Estimates, from a fitted model

For each compound: ML-estimated Debye temperature Θ_D [K]; ML-estimated incompressibility [GPa]; ML-estimated volume per atom V₀ [Å³]
AlSiAgPt, 277 140 15.53
Cu₀.₁₆Ir₀.₈₄O₂, 401 260 10.72
Si₂.₀₆₇Mo₀.₉₈Pd₀.₀₂, 750 210 13.39
KBeBi, 219 28 29.2
SrAg₆SnS₂O₁₀, 241 61 14.79
As0.8FeO0.2Se, 432 110 16.11
FeNi2Bi2Se2O4, 242 80 15.25
Rb₃HS₂, 159 16 30.5
SrAl₀.₉₁Ga₀.₀₉Ge (P6̄m2), 260 50 25.2
Ta₃Co₇, 387 240 12.58
SrMg2Ru2, 249 71 21.0
B₈Ni₁₁, 542 230 8.43
RbV₃Se₂S₁₂, 206 18 23.3
LuCuP2, 303 110 16.38
HfVIr, 318 210 16.31
Ga₂Fe, 401 120 13.72
Ta₂CSe₂, 243 66 17.18
Sc₂Ir₄Fe₂B, 333 240 13.84
Sr₀.₉Eu₀.₁NiSi₃, 433 90 17.48
BaFeAs₂Ru, 282 72 20.8
SrNi₀.₈₅Cr₀.₁₅B₀.₉₇N₀.₉₄, 420 110 13.69
AgSiInS₄, 237 40 22.7
F2 (P63/mmc), 156 3.9 15.11
YPtSi, 303 140 18.38
Al4CoSnNbPt (Pm-3m), 360 140 15.94
ScKSe₂, 277 44 25.8
Sr₂Cr₃(VO)₂, 362 90 15.78
MnCu, 359 100 13.33
Tl(FeSe)₂, 167 38 20.9
SmSb₁₂Ru₄, 262 100 23.3
SmCo₁₀W₂ (I4/mmm), 371 180 12.89
Co0.95Fe0.05, 449 180 11.22